# Values estimated by a neural network for possibly hypothetical materials

compound; symmetry; case; theory; remark; result
Ge₉PAuS₁₈; P2₁, monoclinic; -; ML-r²SCAN+rVV10; -; hole mass 3.6 m_e
Cu₄LaAs₃ (001) surface; P4/mmm, tetragonal; -; ML-r²SCAN+rVV10; -; surface energy 0.99 J/m²
Pb(001)/rock salt-type NaF(110) interface; -; -; ML-r²SCAN+rVV10 with HSE06 band edges; -; electron barrier 3.68 eV
interface between Ag₃Sn and a-ZrO₂, with 4.5 O/nm² at the interface; -; -; ML-r2SCAN; a learned potential made the glass; unrelaxed work of separation 2.78 J/m²
Be4PoSe3; I-42m; (102) surface; ML-r²SCAN+rVV10; -; ionization potential 5.69 eV
Fm-3m YP(100) on P3m1 CuScS2(11-20); -; -; ML-r²SCAN+rVV10 with HSE06 band edges; this method failed a lab check; electron barrier 0.93 eV
melt-quenched amorphous gallium-germanium-selenium (19 at.% Ga, 35 at.% Ge and 46 at.% Se); -; -; ML-r²SCAN+rVV10; a learned potential made the glass; density 4.89 g/cm³
YCrB₆ (001) surface; I4/mmm, tetragonal; -; ML-r²SCAN+U; -; surface energy 2.52 J/m²
melt-quenched amorphous Sn-Ga-Hf-O (cation ratio Sn:Ga:Hf = 66:17:17); -; -; ML-r²SCAN+rVV10; a learned potential made the glass; formation energy -2.11 eV/atom
melt-quenched amorphous Si-Nb-Na-Ti-O (cation ratio Si:Nb:Na:Ti = 70:16:7:7); -; -; ML-r²SCAN+rVV10; a learned potential made the glass; Young's modulus 59 GPa
Ba3Y8ZnO16; P-4m2; interstitial O; ML-HSE06; further charges may be stable; transition level above valence band (+1/0) 0.54 eV
Cu(001)/SnO2-terminated cubic perovskite-type BaSnO₃(001) interface; -; -; ML-r²SCAN+rVV10 with HSE06 band edges; -; electron barrier -0.05 eV
Na3Ba2TaN4; C2/c; -; ML-r2SCAN; without LO-TO splitting; highest zone-center phonon frequency 791 cm⁻¹
Cr₁₄TaNp₇LaSi₁₇; Cm, monoclinic; -; ML-r2SCAN; -; shear modulus 79 GPa
InAs(110)/RuGa interface; -; -; ML-r²SCAN with HSE06 band edges; this method failed a lab check; electron barrier -0.42 eV
TiTaCN; P63mc; -; ML-r2SCAN; -; formation energy -1.29 eV per atom
SrAu₂Se₄O₁₆; C2/c, monoclinic; -; ML-r2SCAN; -; bulk modulus 27.1 GPa
NiFeScB₂; I-4m2, tetragonal; -; ML-r2SCAN; -; predicted band gap 0.00 eV
Sr₁₀H₁₀LaO₈S₂; C2/c, monoclinic; -; ML-r²SCAN+rVV10; -; mean electron effective mass 1.70 electron masses
Si₄Ni₃PtS₄; P2₁, monoclinic; -; ML-r2SCAN; -; formation energy -0.55 eV per atom
ZrHf₄N₄; I4/m, tetragonal; neutral missing N atom, N-rich; ML-r2SCAN; -; formation energy 3.81 eV
diamond(110)/TiSb interface; -; -; ML-r²SCAN with HSE06 band edges; this method failed a lab check; electron barrier 4.33 eV
TaAl₂CuN₄; P-3m1, trigonal; neutral missing N atom, N-rich; ML-r2SCAN; -; formation energy 3.03 eV
RbLi2ErCl6; P312; -; ML-r²SCAN+rVV10; -; hole mass 7.1 m_e